A fitted model's guesses

crystal	method	remark	Φ$_{Bn}$ [eV]
monolayer WS2 on VN(100)	ML-r2SCAN+rVV10 with HSE06 band edges	this method failed a lab check	0.30
HfTe$_2$/single-layer ZrSe$_2$ contact	ML-r2SCAN+rVV10 with HSE06 band edges	this method failed a lab check	0.23
Td-WTe$_2$/single-layer MoSi$_2$N$_4$ contact	ML-r2SCAN+rVV10 with HSE06 band edges	this method failed a lab check	0.95
Pd(111)/single-layer GeSe contact	ML-r2SCAN+rVV10 with HSE06 band edges	this method failed a lab check	0.91
monolayer arsenene on Cd(0001)	ML-r2SCAN+rVV10 with HSE06 band edges	this method failed a lab check	0.49
monolayer WSi2N4 on TiN(100)	ML-r2SCAN+rVV10 with HSE06 band edges	this method failed a lab check	0.08
TaN(110)/single-layer ZrS$_2$ contact	ML-r2SCAN+rVV10 with HSE06 band edges	this method failed a lab check	0.40
Cu(100)/single-layer ZrS$_3$ contact	ML-r2SCAN+rVV10 with HSE06 band edges	this method failed a lab check	0.25
PdTe$_2$/single-layer α-In$_2$Se$_3$ (tetrahedral In down) contact	ML-r2SCAN+rVV10 with HSE06 band edges	this method failed a lab check	0.70
NbS$_2$/single-layer PbI$_2$ contact	ML-r2SCAN+rVV10 with HSE06 band edges	this method failed a lab check	1.93
monolayer BiOI on VS2	ML-r2SCAN+rVV10 with HSE06 band edges	this method failed a lab check	0.79
NbC(100)/single-layer TiS$_3$ contact	ML-r2SCAN+rVV10 with HSE06 band edges	this method failed a lab check	0.11
Ni(111)/single-layer GaTe contact	ML-r2SCAN+rVV10 with HSE06 band edges	this method failed a lab check	0.70
Sn(101)/single-layer Bi$_2$Te$_3$ contact	ML-r2SCAN+rVV10 with HSE06 band edges	this method failed a lab check	-0.65
AuAl$_2$(111)/single-layer SnS contact	ML-r2SCAN+rVV10 with HSE06 band edges	this method failed a lab check	0.85
CoSi$_2$(111)/single-layer PdS$_2$ contact	ML-r2SCAN+rVV10 with HSE06 band edges	this method failed a lab check	0.76